Please note that all values here are machine-learned estimates of the indicated method's results, not actual calculations or measurements. Some random noise has been added.

This section concerns substitutional Zn at the interface between FeGe and Ge(001) (remark: an idealized interface), whose bulk-to-interface transfer energy (dopant energy at the best interface site minus that in the semiconductor) in ML-predicted r2SCAN is -0.5 eV.
ML-predicted r2SCAN puts the best-site segregation energy (interface minus semiconductor interior) for an interstitial Zn atom in the interfacial region of LaPt5/Ge(111) (remark: an idealized interface) at about -2.56 eV.
For a single Co interstitial at the interface of YGe on Si(001) (remark: an idealized interface), we find the ML-predicted r2SCAN segregation energy (minimum dopant energy over interface sites minus its energy within the semiconductor) to be about -2.6 eV.
For the bulk-to-interface segregation energy of the Cr_i defect at the plane of contact between ScGa3 and Si(110) (remark: an idealized interface), ML-predicted r2SCAN yields -2.0 eV.
Evaluating the segregation energy (energy change on moving the dopant from inside the semiconductor to its most stable interface site) for an extra Ag atom between lattice sites at the Si(001) face beneath a layer of Cu (remark: an idealized interface) with ML-predicted r2SCAN gives about -2.5 eV.
The best-site segregation energy that ML-predicted r2SCAN assigns to the O interstitial located at the Si(001)/Ti2Cu3 boundary (remark: an idealized interface) is -0.9 eV.
